{"formula": "Cu₃Er₃S₁₀SbSm", "sg": "P2₁/c", "xc": "ML-r²SCAN", "effective LO phonon energy ħω_LO [meV]": 28.3}
{"formula": "BiF₆Tl₃", "sg": "P2₁/c", "xc": "ML-r2SCAN+rVV10", "maximum phonon gap [cm^-1]": 38}